Rough figures, taken from calculations and perturbed at random

* alpha-alumina, N_O-Hᵢ associate: approximate HSE binding energy E_b for neutral defects (energy released on pairing) 5.83 eV
* monoclinic zirconia, La_Zr-Fᵢ associate: approximate HSE (remark: the host may rearrange around La_Zr–F_i(0); the host may rearrange around F_i(0); F_i can rearrange into a lower defect) binding energy E_b for neutral defects (energy released on pairing) 2.76 eV
* c-silicon, Fᵢ-Hᵢ associate: approximate HSE binding energy E_b for Fermi energy at the conduction band edge (energy released on pairing) 0.58 eV
* wurtzite gallium nitride, Si_Ga-Si_Ga associate: approximate HSE binding energy E_b for Si_Ga[+1] + Si_Ga[+1] -> (Si_Ga–Si_Ga)[+2] (energy released on pairing) -0.72 eV
* monoclinic hafnium oxide, C_O-Lu_Hf associate: approximate HSE binding energy E_b for C_O[+1] + Lu_Hf[-1] -> (C_O–Lu_Hf)[0] (energy released on pairing) 0.61 eV
* periclase (magnesium oxide), Al_Mg-N_O associate: approximate HSE binding energy E_b for Al_Mg[+1] + N_O[0] -> (Al_Mg–N_O)[+1] (energy released on pairing) 0.15 eV
* zinc-blende ZnS (space group F-43m), Al on Zn's site next to interstitial H: approximate HSE binding energy E_b for neutral defects (energy released on pairing) 2.47 eV
* diamond-cubic germanium (space group Fd-3m), C_Ge-P_Ge associate: approximate HSE binding energy E_b for C_Ge[0] + P_Ge[+1] + e⁻ -> (C_Ge–P_Ge)[0] (energy released on pairing) -0.09 eV